Estimates, from a fitted model

# ML-estimated elastic stiffness constant C33 [GPa]; ML-estimated energy of formation [eV/atom]; ML-estimated Debye temperature [K]; ML-estimated bulk modulus B [gigapascals]; ML-estimated hardness [HV]
VSmSe4 | 80, -1.24, 205, 51, 230
LuAl0.94In0.06Se3 | 90, -1.53, 206, 40.2, 300
Zn0.97Mn0.03O2H2 | 58, -1.36, 350, 39.7, 220
AlVO4 | 210, -2.80, 645, 120, 1100
AgO6 | 31, 0.10, 216, 15.5, 200
Ba3Br2Er2O5 | 90, -3.34, 260, 64, 310
Be5Ge3 | 220, -0.04, 624, 96, 1000